Rough figures, taken from calculations and perturbed at random

At the approximate HSE06 level, Al at a site normally held by Mg paired with substitutional Ga on the Mg site at nearest-neighbour distance in rock-salt MgO shows a binding energy of the neutral pair of 1.14 eV.

According to approximate HSE06, S on the O site paired with a missing Ga atom in monoclinic Ga2O3 (remark: S_O–v_Ga(+3) can rearrange into a lower defect; S_O–v_Ga can rearrange into a lower defect; v_Ga(+1) can rearrange into a lower defect; the host may rearrange around v_Ga(+1); v_Ga can rearrange into a lower defect) has an association energy for S_O(+2) + v_Ga(+1) → S_O–v_Ga(+3) of 7.33 eV.

At the approximate HSE06 level, the H_i-O_i complex in monoclinic HfO2 (space group P21/c) shows a binding energy (positive if they attract) (H_i(+1) + O_i(0) → H_i–O_i(+1)) of 0.6 eV.

At the approximate HSE06 level, gold in place of one silicon atom next to interstitial oxygen in silicon shows a binding energy, neutral complex from neutral partners of 0.45 eV.

According to approximate HSE06, Li replacing a Ga atom next to Mn substituting for Ga in wurtzite GaN has a binding energy with pair and constituents neutral of 1.91 eV.

According to approximate HSE06, one Sn atom in place of a host In atom and the O_i defect side by side in crystalline InGaZnO4, with Ga and Zn ordered in rows has a binding energy, neutral complex from neutral partners of 0.25 eV.

According to approximate HSE06, substitutional titanium on the indium sublattice beside carbon substituting for oxygen in bixbyite In2O3 (space group Ia-3) (remark: C_O–Ti_In(+7) has rearranged away from the named sites; the host may rearrange around C_O–Ti_In(+7); C_O–Ti_In(+7) may not be converged; C_O(+6) may not be converged) has a binding energy of the +7 complex of -1.25 eV.

According to approximate HSE06, the first-neighbour pair formed by one H atom in an interstitial position and the La vacancy in hexagonal La2O3 (remark: the host may rearrange around v_La–H_i(0); the host may rearrange around v_La(0)) has a E_B (neutral) of 5.26 eV.

At the approximate HSE06 level, a vacancy left by a missing Ga atom and a vacant Sb site side by side in zinc-blende GaSb (remark: v_Sb can rearrange into a lower defect) shows a binding energy for all-neutral constituents of 2.44 eV.

At the approximate HSE06 level, a complex of a phosphorus atom occupying a silicon site and a vacant oxygen site in α-quartz SiO2 (remark: the host may rearrange around P_Si–v_O(+2)) shows a complex binding energy, P_Si(+1) + v_O(+1) → P_Si–v_O(+2) of 0.01 eV.

According to approximate HSE06, interstitial hydrogen beside nitrogen substituting for oxygen in rutile SnO2 (space group P42/mnm) has a charge-conserving binding energy for N_O(-1) + H_i(+1) → N_O–H_i(0) of 1.98 eV.

According to approximate HSE06, substitutional B on the C site immediately neighbouring Al at a site normally held by C in diamond (C) has a stabilization energy of the pair in Al_C(0) + B_C(-1) → Al_C–B_C(-1) of 0.02 eV.

According to approximate HSE06, the nearest-neighbour pair of the H interstitial and the La-on-Sr substitution in tetragonal SrTiO3 (space group I4/mcm) (remark: sensitive to the host's soft mode; the perfect host can distort, which the reference lacks) has a binding energy (positive if they attract) (Fermi level at mid-gap) of -0.55 eV.

At the approximate HSE06 level, C on O's site next to Si on Al's site in alpha-Al2O3 (space group R-3c) shows a binding energy (positive if they attract) (C_O(-2) + Si_Al(+1) → C_O–Si_Al(-1)) of 2.21 eV.

According to approximate HSE06, substitutional N on the O sublattice paired with N replacing an O atom in rutile GeO2 has a pair binding energy (N_O(-1) + N_O(-1) → N_O–N_O(-2)) of 0.09 eV.

According to approximate HSE06, Ti replacing a Zr atom next to the O vacancy in monoclinic ZrO2 (space group P21/c) (remark: the host may rearrange around Ti_Zr(+2)) has a binding energy evaluated at the host's own trapped hole's level of 0.46 eV.

At the approximate HSE06 level, the O_As-O_As pair in zinc-blende AlAs (remark: the host may rearrange around O_As–O_As(0)) shows a charge-conserving binding energy for O_As(0) + O_As(0) → O_As–O_As(0) of 1.75 eV.

According to approximate HSE06, O on N's site next to a vacancy of Al in wurtzite AlN (space group P63mc) (remark: v_Al can rearrange into a lower defect) has a complex binding energy, O_N(+1) + v_Al(-3) → O_N–v_Al(-2) of 2.71 eV.

At the approximate HSE06 level, the nearest-neighbour configuration of one Nb atom in place of a host W atom and an interstitial H atom in 2H-WS2 shows an energy gain upon Nb_W(-1) + H_i(+1) → Nb_W–H_i(0) of 0.9 eV.

According to approximate HSE06, a Ca atom occupying a La site next to F substituting for O in rhombohedral LaAlO3 has a binding energy with the Fermi level at the conduction band's bottom of 0.09 eV.

According to approximate HSE06, H at an interstitial site next to a vacant B site in BN (space group F-43m) (remark: v_B(-3) may not be converged) has a fixed-charge binding energy for v_B(-3) + H_i(+1) → v_B–H_i(-2) of 7.4 eV.